Surrogate-model predictions for materials that may not exist.

monolayer SnSe on VS2 by ML-r²SCAN+rVV10 with HSE06 band edges (remark: this method failed a lab check) => Schottky barrier height for electrons 1.51 eV
olivine LiNiAsO4 by ML-r²SCAN+U and HSE06 => εs 8.2
HfV2Al4(001) surface (I4/mmm, #139) by ML-BEEF-vdW, on RPBE's structures => energy of adsorption Ead of hydrogen at the BEEF-vdW level -0.52 eV
Fe-W-Lu-P metallic glass (20 at.% W, 16 at.% Lu and 9 at.% P, balance Fe) by ML-r²SCAN (remark: a learned potential made the glass) => formation energy E_f 0.03 eV per atom
La2TeSeO (C2/c, #15), temperature: 300 by ML-r²SCAN => κL (avg., isotopically pure, 300 K, r2SCAN-BTE) 2.65 W/mK
In2MoO6 (P42/mnm, #136), neutral O vacancy, O-rich regime by ML-r²SCAN => energy of formation 3.27 eV
Cu2AsSe2S (Cmc21, #36) by ML-r²SCAN => shear modulus μ 15.5 GPa
CrAl4C4(10-18) surface (P63/mmc, #194) by ML-r²SCAN+rVV10 => surface formation energy 2.02 J/m2